At the ML-hybrid DFT (HSE06) level, C22H32NiO4Si2S4 in P-1 shows a predicted band gap of 3.15 eV. According to ML-r²SCAN+U, Cd₂Ni₃O₈ in P1̄, No. 2 has a me* of 2.21 m_e.